{"formula": "TaTe2(20-1)/ScB2(10-11)", "xc": "ML-r²SCAN+rVV10", "remark": "this method failed a lab check", "work of separation [J/m²]": 1.00}
{"formula": "a-Zr0.82Ti0.1Si0.08O2", "xc": "ML-r2SCAN", "remark": "a learned potential made the glass", "static dielectric constant": 22.1}
{"formula": "AlCrO3(100) slab", "sg": "Pnma", "case": "from the bulk band edges", "xc": "ML-HSE06", "ionization energy [eV]": 7.38}
{"formula": "Pnnm PtGe2(010) on Pnma CaH2(100)", "xc": "ML-r²SCAN+rVV10 with HSE06 band edges", "remark": "this method failed a lab check", "electron barrier [eV]": 1.55}